crystal  symmetry  system  theory  remark  result
tetragonal K$_2$PdCl$_4$(201) on a cubic BeTe(100) substrate  -  -  ML-r2SCAN+rVV10 with HSE06 band edges  -  ΔE$_v$ (film relative to the substrate) -2.55 eV
Tl$_2$HgSiS$_4$  Cm  -  ML-r2SCAN+rVV10  -  average electron effective mass 0.50 m₀
IrSbAs  P21/c  (001) surface, from the bulk band edges  ML-HSE06 hybrid DFT  -  valence band maximum below the vacuum level 5.11 eV
Y$_{16}$Rh$_{15}$As  Fm$\bar{3}$m  -  ML-r2SCAN meta-GGA  -  G 33.6 GPa
amorphous silver-germanium-antimony-selenium (19 at.% Ag, 27 at.% Ge, 41 at.% Sb and 13 at.% Se)  -  -  ML-r2SCAN+rVV10  a learned potential made the glass  density ρ 6.37 g/cc
Pm-3m ScAl3(100) on R-3m TlSbTe2(10-14)  -  -  ML-r2SCAN+rVV10 with HSE06 band edges  this method failed a lab check  electron barrier height -0.11 eV
Rb2Na4Zn2O5  P42/mnm  -  ML-r2SCAN+rVV10  -  G 24.6 GPa
NiRhGe  P4/nmm  -  ML-r2SCAN meta-GGA  -  K$_0$ 206 GPa
ML ZrNCl in contact with TaSe$_2$  -  -  ML-r2SCAN+rVV10 with HSE06 band edges  this method failed a lab check  electron barrier height 0.99 eV
junction between InGaP (In fraction 0.8125) and GaAsSb (Sb fraction 0.9375) on InAs$_{0.75}$P$_{0.25}$(001)  -  -  ML-HSE06+SOC  this method failed a lab check  ΔE$_c$ (second layer relative to the first layer) 0.43 eV
CuSnP  P$\bar{6}$m2  neutral Sn vacancy ($\mathrm{V_{Sn}}$), tin-rich environment  ML-r2SCAN meta-GGA  -  defect formation energy 0.28 eV
Y2CuSnPt  Immm  -  ML-r2SCAN, quasi-harmonic to first order  -  mean linear thermal expansion coefficient at 300 K from r2SCAN 11.9 ppm/°C
junction between InAlP (In fraction 0.8125) and MgSSe (Se fraction 0.8125) on ZnTe(001)  -  -  ML-HSE06+SOC  this method failed a lab check  ΔE$_v$ (first layer relative to the second layer) 1.36 eV
SiC  P6$_3$mc  P on the Si site ($\mathrm{P_{Si}}$)  an ML model of the study of a defect (r2SCAN, against HSE06's band edges)  further charges may be stable  defect formation energy for a midgap Fermi level, minimized over the allowed atomic chemical potentials 0.05 eV
cubic TmIn$_3$(111)/cubic Cs$_2$ZrCl$_6$(111) contact  -  -  ML-r2SCAN+rVV10 with HSE06 band edges  this method failed a lab check; 4f levels left out  electron barrier height 0.64 eV
AgBS2  P-1  (011) surface, from the bulk band edges  ML-r2SCAN+rVV10  -  valence band maximum below the vacuum level 5.93 eV
amorphous Ti76Si18Mo6 oxide  -  -  ML-r2SCAN with HSE06's shift  a learned potential made the glass; this method failed a lab check  estimated Tauc gap 4.07 eV
(210) Sc$_9$In$_4$Fe$_3$C$_{11}$ surface  P1  -  ML-r2SCAN meta-GGA  -  vacuum work function 3.63 eV
(100) ScMnAl$_2$ surface  P4/mmm  -  ML-r2SCAN meta-GGA  -  specific surface energy 1.58 J/m2
Mg$_4$ZnO$_5$  C2/m  Al on the Zn site ($\mathrm{Al_{Zn}}$)  ML-HSE06 hybrid DFT  further charges may be stable  (1+/0) thermodynamic transition level above the valence band edge 5.45 eV
a-Mg$_{24.7}$Ti$_{11.5}$B$_{6.4}$O$_{57.4}$  -  -  ML-r2SCAN meta-GGA  a learned potential made the glass  static k value 13.2
K$_2$Te$_2$O$_5$  C2/c  -  ML-r2SCAN meta-GGA  -  orientation-averaged linear expansion coefficient α(300 K) 23.1 ppm/°C
(001) Cs$_2$LiAlAs$_2$ surface  Ibam  -  ML-RPBE  -  E$_{ads}$(N) from RPBE 1.62 eV
LiBCl$_4$  P$\bar{4}$2$_1$c  -  ML-r2SCAN+rVV10  -  effective mass of a hole (m*$_h$) 4.6 m₀
amorphous silicon-antimony-selenium (32 at.% Si, 14 at.% Sb and 54 at.% Se)  -  -  ML-r2SCAN+rVV10  a learned potential made the glass  modulus of elasticity 19.0 GPa
C$_4$H$_4$N$_8$  P2$_1$/c  -  ML-r2SCAN meta-GGA  -  high-frequency dielectric constant ε$_∞$ (r2SCAN) 3.03
Ta$_5$V$_2$Re$_3$Pt$_2$W$_2$  Pm  -  ML-r2SCAN meta-GGA  -  G 122 GPa
amorphous germanium-phosphorus-tellurium (38 at.% Ge, 34 at.% P and 28 at.% Te)  -  -  ML-r2SCAN+rVV10  a learned potential made the glass  formation energy E$_f$ 0.12 eV per atom
amorphous Hf39Ga31Sr18Zr12 oxide  -  -  ML-r2SCAN meta-GGA  a learned potential made the glass  static k value 15.6
film of cubic YRh$_2$(100) on hexagonal Sc$_2$O$_2$S(0001)  -  -  ML-r2SCAN+rVV10  this method failed a lab check  work of separation W$_{sep}$ 1.54 J/m2
Y$_7$Cu$_{16}$Sc$_8$GaTe$_{32}$  Cm  temperature: 300  ML-r2SCAN meta-GGA  -  mean κ$_{lat}$ at 300 K with no phonon–isotope scattering (r2SCAN phonon BTE) 1.38 W m⁻¹ K⁻¹
Cs2SnAs2  Ibam  -  ML-HSE06, on the structure from r2SCAN+rVV10  -  high-frequency dielectric constant (HSE06) 5.70